Provenance: each value below was estimated by a machine-learned model emulating the named method, and none was calculated or measured. Some random noise has been added.

Entry for Bi on the As sublattice and the As vacancy in adjacent positions in the In0.5Ga0.5As, with In and Ga in alternate (001) planes (the real alloy is mostly random) lattice: estimated HSE06 binding energy (separated minus paired, all defects neutral) = 0.4 eV.
The estimated r2SCAN functional places the segregation energy (minimum dopant energy over interface sites minus its energy within the semiconductor) for substitutional Al at the interface between ZrGe and Si(111) (remark: an idealized interface) at -0.93 eV.
For S substituting for Si at the interface that Si(001) forms with TiSb (remark: an idealized interface), the interfacial segregation energy expected from estimated r2SCAN is -3.4 eV.
For one Ta atom in an interstitial position and Pd occupying one Si site in adjacent positions in the SiGe, ordered as zinc blende (the real alloy is random) lattice (remark: all defects neutral), the pairwise binding energy expected from estimated HSE06 is 1.82 eV.
Applied to the Sc_Ge substitutional defect in the first coordination shell of an extra Ag atom between lattice sites in rutile GeO2, estimated HSE06 gives the binding energy (cost of moving the two defects far apart, all species neutral) as 3.62 eV.
In this work, the pair binding energy for Al at an interstitial site immediately neighbouring a single Au interstitial in rutile GeO2 (remark: all defects neutral) at the estimated HSE06 level is about 1.4 eV.
The interfacial work of separation (both surfaces relaxed, impurity retained by the one that binds it more strongly) obtained with estimated r2SCAN for the In(101)/FeB-type TiSi(210) boundary decorated with 9.6e14 H atoms per square centimetre (remark: not checked against measurements) is about 0.8 J/m².
This section concerns interstitial Cr at the interface that Si(001) forms with Ta2Si (remark: an idealized interface), whose segregation energy per dopant atom in estimated r2SCAN is -2.3 eV.
Going by estimated r2SCAN, the interfacial segregation energy (energy at the preferred interface site, taking the semiconductor interior as zero) for a single Al interstitial located at the Si(111)/Zr5Si3 (Mn5Si3 type) boundary (remark: an idealized interface) should be -2.3 eV.
System: Tl(0001) on Fe2P-type Pd2Si(0001) with 3.5 atoms/nm² of F between them (remark: this method has passed no lab check, and failed one on pairs that react); functional: estimated r2SCAN+rVV10; film-substrate work of separation (including relaxation, with the impurity remaining on the surface where it is more stable): 1.65 J/m².
The value we adopt for the estimated r2SCAN+rVV10 relaxed separation work of Co(0001) bonded to MgGa2O4(001) (spinel structure) with 5.8 atoms/nm² of H in between (remark: this method failed a lab check: a work of adhesion's change between two substrates) is 0.66 J/m².
The estimated r2SCAN result for the segregation energy per dopant atom of the LaIr2/SiGe(001) interface with an interstitial Pd atom (remark: an idealized interface) is -1.5 eV.
The estimated r2SCAN number for the interface segregation energy of substitutional Ge on the Si site sitting between the Mo (bcc) film and the Si(110) surface (remark: an idealized interface) is about 0.0 eV.
The predicted interstitial-to-cluster binding energy for the Zr_i defect held at a vacant site bordered by two C in substitutional positions in Ge (remark: all defects neutral), using estimated HSE06, is 5.5 eV.
According to estimated HSE06, the pair binding strength (energy by which the neutral pair lies below its separate neutral constituents) for an extra N atom between lattice sites and an extra Mn atom between lattice sites in adjacent positions in the In0.5Ga0.5As, with In and Ga in alternate (001) planes (the real alloy is mostly random) lattice equals 2.6 eV.
